Surrogate-model predictions

| Compound | Functional | Remark | Work of separation [J/m²] |
|---|---|---|---|
| film of PtIn2(111) on KTbS2(0001) | surrogate r²SCAN+rVV10 | this method failed a lab check: work of separation | 0.4 |
| film of VNi3(101) on Ni3P(101) | surrogate r²SCAN+rVV10 | - | 4.7 |
| film of SrCl2(111) on NbFeSb(110) | surrogate r²SCAN+rVV10 | - | 0.6 |
| film of GeAsSe(001) on Ba2ZrS4(001) | surrogate r²SCAN+rVV10 | - | 0.3 |
| film of cubic ZrO2(111) on LuVO4(100) | surrogate r²SCAN+rVV10 | - | 1.3 |
| film of MgBr2(0001) on Bi2Ti4O11(201) | surrogate r²SCAN+rVV10 | - | 0.2 |
| film of Ag(100) on NbAs(101) | surrogate r²SCAN+rVV10 | - | 1.9 |
| film of FeRh(100) on Ca2Ge(100) | surrogate r²SCAN+rVV10 | this method failed a lab check: work of separation | 2.3 |